A fitted model's guesses for known or invented materials (not simulated directly):

| Crystal | Symmetry | Functional | Hole mass [m_e] |
|---|---|---|---|
| K2MgSe2 | Ibam | ML-r²SCAN+rVV10 | 2.2 |
| FeHAs<sub>2</sub>O<sub>7</sub> | P2<sub>1</sub>/c | ML-r²SCAN+U | 10 |
| Mg11Fe3MoO16 | P1 | ML-r²SCAN+U | 22 |
| SiHg<sub>2</sub>O<sub>2</sub>Cl<sub>2</sub> | R3 | ML-r2SCAN meta-GGA | 2.5 |